Machine-learning estimates, not calculations

According to estimated HSE06, Bi substituting for Ge and a single Te atom replacing Ge side by side in Ge-I has a binding energy (positive if they attract) (Bi_Ge(+1) + Te_Ge(+2) → Bi_Ge–Te_Ge(+3)) of -0.69 eV.
At the surrogate HSE06 level, the La_Hf substitutional defect immediately neighbouring the Fe interstitial in HfO2 [Pca21] shows a binding energy of the -1 complex of 0.29 eV.
According to ML-predicted HSE06, the nearest-neighbour pair of substitutional Zr on the Zn site and the Na interstitial in wurtzite ZnO has a binding energy, neutral complex from neutral partners of -0.65 eV.
According to ML-HSE06, Na at a Zn site paired with P at a S site in zinc-blende ZnS [F-43m] has a binding energy with pair and constituents neutral of 1.46 eV.
According to ML-estimated HSE06, Nb on Mo's site next to Nb on Mo's site in 2H-MoS2 [P63/mmc] has a binding energy for E_F pinned at the conduction band's bottom of -0.53 eV.
At the estimated HSE06 level, the In_Ge substitutional defect and the In-on-Ge substitution on neighbouring sites in α-quartz GeO2 [P3121] shows a stabilization energy of the pair in In_Ge(0) + In_Ge(0) → In_Ge–In_Ge(0) of 0.8 eV.
At the surrogate HSE06 level, the Ga_B-P_N complex in h-BN [P63/mmc] shows a binding energy for Ga_B(-2) + P_N(0) → Ga_B–P_N(-2) of 1.31 eV.
According to ML-HSE06, F in interstitial configuration in the +1 charge state in bixbyite Y2O3 has a migration enthalpy of 2.45 eV.